Surrogate-model predictions

[ML-predicted HSE06] cubic GaAs, Mg_Ga-Ge_Ga: binding energy (positive if they attract) (between neutral defects) = 1.64 eV
[ML-estimated HSE06] sinoite (Si₂N₂O), Y_Si-Ta_Si (remark: shallow levels aren't counted): transition level above valence band (+1/0) = 0.84 eV
[ML-estimated HSE06] θ-Al₂O₃, migration of the Sr_Al–v_Al pair, charge state -4: migration barrier = 2.98 eV
[estimated HSE06] ordered Hf₀.₅Zr₀.₅O₂ (space group Pc, No. 7), Cᵢ-Re_Zr, an ordered alloy: binding energy (positive if they attract) (Re_Zr(0) + C_i(-1) → Re_Zr–C_i(-1)) = 1.4 eV
[surrogate HSE06] cubic InP (space group F4̄3m, No. 216), Feᵢ-La_In: binding energy (positive if they attract) (between neutral defects) = 0.15 eV
[ML-predicted HSE06] monoclinic HfO2 (space group P21/c), La on Hf's site next to a vacancy of Hf (remark: shallow levels aren't counted): transition level above valence band (0/-1) = 1.12 eV
[ML-estimated HSE06] zinc-blende Si₀.₅Ge₀.₅, O_Si-Na_Si, an ordered alloy (remark: shallow levels aren't counted): transition level below conduction band (+1/0) = 0.89 eV
[ML-r2SCAN] BAs (space group F-43m), Lu migration by the vacancy mechanism, zinc-blende, on B's site, paired with a vacancy of B, charge +3: migration barrier = 3.72 eV